A fitted model's guesses for known or invented materials (not simulated directly)

- triclinic Pd14NiCsBS2 (P1): ML-DFT (r2SCAN) average elastic wave velocity v_m 1.9 km s⁻¹
- orthorhombic Zn6Pd6Zr (Immm): ML-DFT (r2SCAN) average elastic wave velocity v_m 2.6 km s⁻¹
- trigonal Al2Tl4O5 (P31m): ML-HSE06+D3 average elastic wave velocity v_m 1.7 km s⁻¹
- BSbO4 (C2/c): ML-DFT (r2SCAN) average elastic wave velocity v_m 4.4 km s⁻¹
- triclinic Sb3As3H5NClO3 (P-1): ML-r2SCAN+rVV10 average elastic wave velocity v_m 1.7 km s⁻¹
- Ba3GdP2O9 (P63/mmc): ML-DFT (r2SCAN) average elastic wave velocity v_m 3.1 km s⁻¹
- In7RhGeO8 (P213): ML-DFT (r2SCAN) average elastic wave velocity v_m 2.8 km s⁻¹
- triclinic Ca7H4P6O24 (P-1): ML-DFT (r2SCAN) average elastic wave velocity v_m 4.1 km s⁻¹
- hexagonal Ni10Co15Zn3Al2 (P-62m): ML-DFT (r2SCAN) average elastic wave velocity v_m 3.3 km s⁻¹
- monoclinic Cr2Tm2C3 (C2/m): ML-DFT (r2SCAN) average elastic wave velocity v_m 3.5 km s⁻¹
- tetragonal Pt7Ga4TaMgY5 (P-4): ML-DFT (r2SCAN) average elastic wave velocity v_m 2.1 km s⁻¹
- orthorhombic Al4CuLa (Cmcm): ML-DFT (r2SCAN) average elastic wave velocity v_m 3.9 km s⁻¹
- C14H24AgN2O10Te4 (P-1): ML-r2SCAN+rVV10 average elastic wave velocity v_m 1.8 km s⁻¹
- tetragonal Co2GdB2C (I4/mmm): ML-DFT (r2SCAN) average elastic wave velocity v_m 3.6 km s⁻¹
- La2Se2S (Immm): ML-r2SCAN+rVV10 average elastic wave velocity v_m 2.1 km s⁻¹
- hexagonal Y3Zn4Sb3Mo6C2 (P63/mmc): ML-DFT (r2SCAN) average elastic wave velocity v_m 3.4 km s⁻¹